Crystal & Theory & Remark & Result \\
\hline
amorphous As86Al14 oxide & an ML model of a learned potential & - & density 3.39 g/cm³ \\
junction between In$_{0.3125}$Al$_{0.6875}$As$_{0.1875}$P$_{0.8125}$ and Hg$_x$Zn$_{1-x}$Se (x = 0.5625), strained to GaAs (001) & ML-HSE06 + spin-orbit coupling & this method failed a lab check & hole barrier from the first layer into the second -0.34 eV \\